Calculated results with some random noise added

Crystal  Space group  System  Method  Remark  Result
cubic BAs  F-43m  As on B's site next to Si on B's site  approximate HSE06  -  ε(+3/+2) − E_V 0.2 eV
wurtzite GaN  -  Li-on-Ga substitution next to the Sn_Ga substitutional defect  approximate HSE06  -  +1/0 level, VBM-referenced 0.16 eV
hexagonal La2O3  P-3m1  Zr_La-H_i pair  approximate HSE06  -  0/-2 charge-state transition energy above the VBM 4.67 eV
cubic BN  -  Si on B's site next to a vacancy of B  approximate HSE06  -  defect-pair binding energy for Si_B(+1) + v_B(-1) → Si_B–v_B(0) 1.2 eV
cubic diamond (C)  -  As_C-S_C pair  approximate HSE06  As_C–S_C(+1) has rearranged away from the named sites; the host may rearrange around As_C–S_C(+1); As_C–S_C(0) has rearranged away from the named sites; the host may rearrange around As_C–S_C(0)  +1/0 level relative to the VBM 3.11 eV
cuprite (Cu2O)  -  nearest-neighbour configuration of the Na-on-Cu substitution and Na substituting for Cu  approximate HSE06  -  neutral complex dissociation energy 0.29 eV
fcc Ir  -  vacancy-assisted Re on Ir sites (with V_Ir)  approximate r2SCAN  -  rate-limiting migration barrier (in all three dimensions) 3.14 eV
alpha-Al2O3  -  Cl_O-Y_Al pair  approximate HSE06  -  binding energy (positive if they attract) (Cl_O(+1) + Y_Al(+1) → Cl_O–Y_Al(+2)) -0.22 eV
monoclinic ZrO2  -  La_Zr-Ti_Zr pair  approximate HSE06  the host may rearrange around La_Zr–Ti_Zr(+1)  transition level below conduction band (+1/0) 5.05 eV
hafnon, HfSiO4  -  vacant Si site with a vacant O site as its nearest neighbour  approximate HSE06  v_O–v_Si can rearrange into a lower defect; v_Si(-4) may not be converged; v_Si can rearrange into a lower defect  energy gain upon v_O(+1) + v_Si(-4) → v_O–v_Si(-3) 3.48 eV
Ru  -  Al_Ru bound to a nearest-neighbour Ru vacancy, hcp  approximate r2SCAN  -  long-range migration barrier (in all three dimensions) 2.78 eV
α-quartz SiO2  -  C on O's site next to interstitial F  approximate HSE06  C_O–F_i can rearrange into a lower defect; F_i can rearrange into a lower defect  binding energy (positive if they attract) (C_O(0) + F_i(-1) → C_O–F_i(-1)) 1.12 eV